# Neural-network predictions for known or invented materials (not simulated directly)

ML-HSE06 + spin-orbit coupling run on In0.3125Al0.4375Ga0.25N/AlGaN (Al fraction 0.1875) heterostructure, strained to In0.25Al0.75N (0001) (remark: this method failed a lab check) finished: CBM of Al0.1875Ga0.8125N relative to In0.3125Al0.4375Ga0.25N = 0.55 eV
ML-HSE06 + spin-orbit coupling run on In0.625Ga0.375As0.375P0.625/Al0.8125Ga0.1875As0.6875Sb0.3125 on GaSb(110) (remark: this method failed a lab check) finished: CBM of Al0.8125Ga0.1875As0.6875Sb0.3125 relative to In0.625Ga0.375As0.375P0.625 = 0.85 eV
ML-HSE06 + spin-orbit coupling run on GaAsSb (Sb fraction 0.5)/AlAsSb (Sb fraction 0.25) heterostructure, strained to InP (001) (remark: this method failed a lab check) finished: CBM of AlAs0.75Sb0.25 relative to GaAs0.5Sb0.5 = 0.19 eV
ML-HSE06 + spin-orbit coupling run on In0.5625Al0.1875Ga0.25As/In0.75Ga0.25As0.875P0.125 heterostructure, strained to InP (001) (remark: this method failed a lab check) finished: CBM of In0.75Ga0.25As0.875P0.125 relative to In0.5625Al0.1875Ga0.25As = -0.22 eV